About these data: all values are estimated by a machine-learned model of the named method and are neither calculated nor measured. Some random noise has been added.

The short answer is that the surrogate r²SCAN+rVV10 work of separation after relaxation for a layer of Tl (0001) on a substrate of SnO2-terminated BaSnO3 (001) (cubic perovskite structure) with 5.9e14 O atoms per square centimetre sandwiched between them (remark: this method failed a lab check: a work of adhesion's change between two substrates) is about 0.7 J m-2.
We report the surrogate r²SCAN+rVV10 work of separation (relaxed separated slabs minus the joined interface, per unit area, with the impurity on its preferred side) for an overlayer of Mo (110) on ZrO2 (001) (tetragonal zirconia structure) with 2.2 S atoms per square nanometre at the buried interface (remark: this method failed a lab check: a work of adhesion's change between two substrates) as 1.6 J m-2.
For Cu (001) on W2C (111) (ζ-Fe2N structure) with H at a coverage of 1/2 ML trapped beneath the film (remark: not checked against measurements), the film-substrate work of separation (including relaxation, with the impurity remaining on the surface where it is more stable) at the surrogate r2SCAN meta-GGA level of theory is 2.32 J m-2.
For the In (101)-on-Al-terminated AlB2 (0001) (aluminium diboride structure) interface carrying F at an areal density of 12.9 nm^-2 (remark: this method has passed no lab check, and failed one on pairs that react), the relaxed film-substrate work of separation expected from surrogate r²SCAN+rVV10 is 0.7 J m-2.
Here the work of separation (relaxed separated slabs minus the joined interface, per unit area, with the impurity on its preferred side) for Fe (110) on Co-terminated CoSi (111) (FeSi structure) with 4.5e14 C atoms per square centimetre between them (remark: not checked against measurements) is given by surrogate r2SCAN meta-GGA as 3.8 J m-2.
[surrogate r²SCAN+rVV10] The work of separation after relaxation for K (110) on TaN (110) (rock salt structure) with C impurities at 9.8e14 cm⁻² between them (remark: this method has passed no lab check, and failed one on pairs that react) is 1.99 J m-2.
Note on the Fe (110)/TiN (001) (rock salt structure) stack with 13.1 atoms of O per square nanometre between the layers (remark: this method has passed no lab check, and failed one on pairs that react): work of separation with surrogate r²SCAN+rVV10 is about 2.0 J m-2.
If you need the relaxed separation work (lower of the values for leaving the impurity on the film or on the substrate) for a layer of Fe (110) on a substrate of MoB (112) (α-MoB structure) with N at 0.35 monolayer coverage sandwiched between them (remark: not checked against measurements), surrogate r2SCAN meta-GGA gives 3.2 J m-2.
